Machine-learning estimates, not calculations

formula, functional, remark, ideal work of separation (W_sep) [J/m2]
Fm-3m Ir(100) on I4/mmm Cs2HgO2(101), ML-estimated r²SCAN+rVV10, this method failed a lab check: work of separation, 0.51